Surrogate-model predictions for known or invented materials (not first-principles results).

We ran ML-r²SCAN on an amorphous SiO$_2$–HfO$_2$ dielectric stack incorporating a layer of Al–Zr–O with cation fractions of 50% Al and 50% Zr (remark: a learned potential made the glass; this method failed a lab check; the HfO2 is largely crystalline) and found that its threshold voltage shift ΔV$_{th}$ is 0.04 V.
We ran ML-r²SCAN on an amorphous SiO$_2$–HfO$_2$ dielectric stack incorporating a layer of Sc–W–O with cation fractions of 75% Sc and 25% W (remark: a learned potential made the glass; this method failed a lab check; the HfO2 is largely crystalline) and found that its threshold voltage shift ΔV$_{th}$ is -0.12 V.
When an amorphous SiO$_2$–HfO$_2$ dielectric stack incorporating a layer of In–Be–O with cation fractions of 75% In and 25% Be is calculated with ML-r²SCAN (remark: a learned potential made the glass; this method failed a lab check; the HfO2 is largely crystalline), the threshold voltage shift ΔV$_{th}$ is -0.11 V.
When an amorphous SiO$_2$–HfO$_2$ dielectric stack incorporating a layer of Ga–Tb–O with cation fractions of 75% Ga and 25% Tb is calculated with ML-r²SCAN (remark: a learned potential made the glass; this method failed a lab check; the HfO2 is largely crystalline), the threshold voltage shift ΔV$_{th}$ is -0.05 V.
We ran ML-r²SCAN on SiO$_2$/HfO$_2$ (amorphous, oxide dipole layer with La/Sn = 50/50, La + Sn dose: 3.6×10¹⁴ atoms/cm²) (remark: a learned potential made the glass; this method failed a lab check; the HfO2 is largely crystalline) and found that its threshold voltage shift ΔV$_{th}$ is -0.37 V.
We ran ML-r²SCAN on an amorphous SiO$_2$–HfO$_2$ dielectric stack incorporating a layer of Ge–Ga–O with cation fractions of 75% Ge and 25% Ga (remark: a learned potential made the glass; this method failed a lab check; the HfO2 is largely crystalline) and found that its threshold voltage shift ΔV$_{th}$ is -0.01 V.
We ran ML-r²SCAN on an amorphous SiO$_2$–HfO$_2$ dielectric stack incorporating a layer of Te–Ti–O with cation fractions of 75% Te and 25% Ti (remark: a learned potential made the glass; this method failed a lab check; the HfO2 is largely crystalline) and found that its threshold voltage shift ΔV$_{th}$ is -0.78 V.
When an amorphous SiO$_2$–HfO$_2$ dielectric stack incorporating a layer of Ca–Dy–O with cation fractions of 50% Ca and 50% Dy is calculated with ML-r²SCAN (remark: a learned potential made the glass; this method failed a lab check; the HfO2 is largely crystalline), the threshold voltage shift ΔV$_{th}$ is -0.66 V.